C15H17AgN2O2S (P-1) was studied in ML-r2SCAN+rVV10, where its hole DOS mass mdh equals 7.4 mₑ.
Within ML-DFT-r2SCAN, orthorhombic Ag₅P₆Sn (Immm) is found to have a fraction of incident sunlight absorbed by an opaque specimen of 49.4 %.
Within ML-DFT-r2SCAN, orthorhombic Ca₆GaSn₇TaV₂ (Amm2) is found to have a perceptual lightness L* of 74.9.
Within ML-DFT-r2SCAN, Y3RuMg3V2 (P-62m) is found to have a Debye-averaged speed of sound of 2.86 km s⁻¹.
Within ML-DFT-r2SCAN, tetragonal As₄Be₃Se (P4̄m2) is found to have an estimated direct band gap of 1.00 eV.
Within ML-DFT-r2SCAN, orthorhombic Al₃Mn₄Ti₆Zr₂ (Fmmm) is found to have a bulk modulus divided by modulus of rigidity of 1.71.
Within ML-r2SCAN shifted to the HSE06 gap+SOC, K6La5Ta9Al3Ag9O42 (R-3m) is found to have an ordinary-ray index of refraction at a wavelength of 589 nm of 2.14.
rhombohedral CrO₆Sn₂Ta (R3) was studied in ML-r2SCAN+U shifted to the HSE06 gap, where its direct absorption onset at α = 10 μm⁻¹ equals 3.50 eV.